# Approximate values from a learned model (not first-principles results)

Within ML-r²SCAN, CoFeSe₃ in C2/c, No. 15 is found to have an elastic constant (C44) of 34.4 GPa. Within ML-r2SCAN+U, Y₂Cu₆B₁₀PbO₂₈ in R3̄m, No. 166 is found to have a spin polarisation of current of 34 %. EuBS₃ in Pna2₁, No. 33 was studied in ML-r²SCAN, where its distance to the next valence band equals 0.001 eV. CaYNi4 in F-43m was studied in ML-r²SCAN, where its interband ε2 (0.75 eV) equals 53. Ag₂B₂TeS₃ in Imm2, No. 44 was studied in ML-r2SCAN + SOC, where its valence spin splitting equals 32.37 meV. Within ML-r²SCAN, ScCu in Pnma, No. 62 is found to have a reflectance (550 nm) of 51.6 %. ZrO2-terminated BaZrO₃ (001) with a CuZn (110) overlayer was studied in ML-r2SCAN+rVV10 (remark: this method failed a lab check), where its contact angle equals 114 degrees. NiSi (011) with a Cr (110) overlayer was studied in ML-r2SCAN+rVV10, where its spacing equals 1.85 Å.